Learned estimates of DFT results for known or invented materials (not simulated directly).

We ran ML-r²SCAN+SOC on KCaTaS4 [P21/m] and found that its valence-band linear Rashba/Dresselhaus spin-splitting coefficient is 0.000 eV Å.
When Be2Fr2K2O5Rb2 [Pmn21, no. 31] is calculated with ML-r²SCAN+SOC, the valence-band linear Rashba/Dresselhaus spin-splitting coefficient is 0.087 eV Å.
We ran ML-r²SCAN+SOC on PbLuCuSe3 (lead lutetium copper selenide) [Cmcm, no. 63] and found that its valence-band linear Rashba/Dresselhaus spin-splitting coefficient is 0.000 eV Å.
We ran ML-r²SCAN+SOC on C3H7As4Cl [C2/c, no. 15] and found that its valence-band linear Rashba/Dresselhaus spin-splitting coefficient is 0.000 eV Å.